Estimates, from a fitted model

For each compound: ML-estimated high-frequency relative permittivity; ML-estimated bandgap [eV]; ML-estimated melting point [kelvin]; ML-estimated bulk modulus [GPa]; ML-estimated static relative permittivity
Er<sub>2</sub>CuO<sub>4</sub> | 5.7 1.67 2000 148 16
Sr<sub>2</sub>Mg<sub>2</sub>Ga<sub>12</sub>O<sub>22</sub> | 3.0 4.83 1900 108 10
Ca<sub>4</sub>V<sub>2</sub>O<sub>9</sub> | 3.5 3.13 1700 79 10
CoSbS<sub>2</sub> | 14 0.82 1100 69 23
rhombohedral PdNCl (space group R-3m, rhombohedral) | 6.9 1.61 720 28.8 8
orthorhombic Pd<sub>0.98</sub>Pb<sub>0.02</sub>Cl<sub>4</sub> (space group Pbca, orthorhombic) | 5.3 1.39 400 14.8 5.2
monoclinic CaCAs<sub>2</sub>O<sub>8</sub> (space group C2/c, monoclinic) | 2.9 5.27 1100 62 8.0
RbAl<sub>4</sub>Cu<sub>2</sub>Cl<sub>17</sub> | 2.6 3.18 500 11.6 4.0
BaGe<sub>3</sub>O<sub>7</sub> | 3.1 4.87 1600 93 10
GeC | 7.3 2.58 2000 198 10
RbP<sub>2</sub>Cl<sub>7</sub> | 3.2 4.10 360 9.8 6.3
GaBrO<sub>4</sub> | 3.2 4.74 680 28.0 7.3
Ge<sub>4</sub>B<sub>2</sub>S<sub>11</sub> | 4.8 3.21 810 16.0 6.7
Cd0.82Zn0.18O | 5.1 2.51 1500 152 18
NbRuO<sub>4</sub> | 9 0.92 1700 240 28
La(AlO2)3 | 3.3 6.49 2100 149 13
triclinic Cs<sub>2</sub>MgO<sub>2</sub> (space group P-1, triclinic) | 3.2 3.96 1100 37.0 11
Al<sub>3</sub>AuO<sub>6</sub> | 4.0 3.20 1700 188 10
CoPtSe<sub>2</sub>O<sub>6</sub> | 4.3 2.90 950 52 7.8
Y<sub>2</sub>Cd<sub>3</sub>Hg<sub>2</sub>S<sub>8</sub> | 6.2 2.30 1300 56 15
Co<sub>2</sub>GeS<sub>4</sub> | 11 1.11 1300 79 14
PdCl3.5I0.5 | 5.0 1.50 480 17.0 5.9
KSmC<sub>2</sub>O<sub>6</sub> | 2.8 5.76 1200 59 8
Ga<sub>0.2</sub>Bi<sub>1.8</sub>Te<sub>3</sub>Cu<sub>0.05</sub> | 29 0.22 840 35.5 100